Estimates, from a fitted model

# ML-estimated elastic modulus E [GPa]; ML-estimated enthalpy of formation ΔH_f [eV/atom]; ML-estimated Debye characteristic temperature [K]; ML-estimated melting point [kelvins]; ML-estimated shear modulus [GPa]
Zr0.9Y0.1O1.926 is 215 -3.80 550 2400 80
Dy2PbAl2Ir7 is 212 -0.64 262 2000 80
Fe2O6OsPt is 201 -1.28 419 1600 76
V0.6Ta0.4C is 492 -0.63 727 3100 210
ZrNbCoC3 (Fm-3m) is 373 -0.55 642 2300 150
FeO8SW2 is 82 -1.84 312 1100 32
Ti0.9V0.1N is 446 -1.72 846 2800 180
P2Se is 26.0 -0.14 209 680 11
Ti0.64C0.36N is 268 -1.09 696 2100 110
Ag2S0.87Te0.13 is 30.3 -0.12 148 1000 11
Ho2SiCO7 is 167 -3.17 464 1600 65
Ti7Nb3Al3C7 is 324 -0.82 705 2600 140
Ti0.2Pt0.8CoSb is 148 -0.38 286 1400 55
HTa3Zn3 (Fd-3m) is 246 -0.18 347 1600 100
NbSc is 93 -0.04 289 1900 35
Ga7Ho3Mn is 133 -0.58 303 1400 53